Estimates for ideal, clean interfaces

compound & functional & remark & work of separation [J/m²] \\
\hline
ErMg(110) (Pm-3m)/RuSi(110) (P2_13) interface & estimated r2SCAN+rVV10 & this method failed a lab check: work of separation & 3.39 \\
C(0001) (P6_3/mmc)/BaMg2Sb2(0001) (P-3m1) interface & estimated r2SCAN+rVV10 & this method failed a lab check: work of separation & 0.29 \\